Surrogate-model predictions

[ML-predicted r2SCAN+rVV10] Fm-3m Pt (111) grown on F-43m InP (111)B (remark: this method failed a lab check: work of separation): work of separation = 2.9 J/m²
[ML-predicted r2SCAN+rVV10] P-42_1c Pd4Se (100) grown on I4/m CsAgO (110) (remark: this method failed a lab check: work of separation): work of separation = 1.1 J/m²
[ML-predicted r2SCAN+rVV10] Pb (001)/IrO2 (100) (rutile structure) (remark: this method has passed no lab check, and failed one on pairs that react): work of separation = 1.7 J/m²
[ML-predicted r2SCAN+rVV10] P6/mmm YCu5(10-10) on P6222 NbGe2(10-11): work of separation = 2.6 J/m²
[ML-predicted r2SCAN+rVV10] 6H SiC(0001)B on R-3m B6P(0001): work of separation = 5.8 J/m²
[ML-predicted r2SCAN+rVV10] P-3m1 BaMg2P2(0001) on R-3m Ca2AsI(0001): work of separation = 0.2 J/m²
[ML-predicted r2SCAN+rVV10] P-6m2 WC (11-20) grown on Pnma LaYO3 (110) (remark: this method failed a lab check: work of separation): work of separation = 1.9 J/m²
[ML-predicted r2SCAN+rVV10] I4/mmm In (110) grown on R-3m RbTbSe2 (10-11) (remark: this method failed a lab check: work of separation): work of separation = 0.4 J/m²
[ML-predicted r2SCAN+rVV10] Co(0001) on Ta2O5(110) (B-type pentoxide structure) (remark: this method failed a lab check: a work of adhesion's change between two substrates): work of separation = 1.2 J/m²
[ML-predicted r2SCAN+rVV10] P42/mbc SeO2(100) on Pnma SrCaGe(001): work of separation = 2.8 J/m²